Output of a DFT surrogate for known or invented materials (not first-principles results):

When Cs2In2SiS6 (Cc) is calculated with ML-DD-r²SCANH with spin-orbit coupling, the estimated E_gap is 4.4 eV. We ran ML-r²SCAN+rVV10 on non-crystalline ZnO-SnO₂-Al₂O₃ (35.1 mol% SnO₂ and 6.4 mol% Al₂O₃, balance ZnO) (remark: a learned potential made the glass) and found that its Young's modulus is 114 GPa. We ran ML-r²SCAN+rVV10 on bilayer Li₂BrF(H₂O) (remark: this method failed a lab check) and found that its separation work is 0.47 J m-2. When Y₂PtSe₄ (P2₁/m) is calculated with ML-DFT-HSE06, the estimated E_gap is 0.0 eV. When KLiNi(PO₄)F (P2₁/c) is calculated with ML-r²SCAN+U and HSE06, the electronic dielectric constant is 2.5. We ran ML-DFT-r2SCAN on FeCo₃Ni₁₂B₂ (Pmmm) and found that its formation energy from the elements is -0.1 eV/atom. When NiPdSi₂ (P1̄) is calculated with ML-DFT-r2SCAN, the modulus of elasticity in shear is 74 GPa. When the interface between Ta (110) and TiSi (001) is calculated with ML-r²SCAN+rVV10 (remark: this method failed a lab check), the work of interfacial separation per unit area is 4.0 J m-2. We ran an ML model of the study of adsorption in HSE06+D4 (starting from r²SCAN's structures) on a (210)-oriented surface of CaTm₂Te₄ (Pnma) and found that its OH adsorption energy (HSE06+D4) is -0.3 eV. When BaLaAlTiO₆ (Pmmm) is calculated with ML-DFT-r2SCAN, the ε_elec from r2SCAN is 5.0. We ran ML-r²SCAN with HSE06's shift on non-crystalline Hf₀.₇₆Zr₀.₂₁Ti₀.₀₃O₂ (remark: a learned potential made the glass; this method failed a lab check) and found that its estimated Tauc-plot optical bandgap is 4.8 eV. We ran ML-DFT-r2SCAN on SrCsScHf₂N₅ (P6₃mc) and found that its bulk modulus B is 132 GPa.